Compound & Theory & Remark & Electron barrier [eV] \\
\hline
Im-3m W(110) on P4/nmm LaCuOS(101) & ML-r2SCAN+rVV10 with HSE06 band edges & this method failed a lab check & 1.37 \\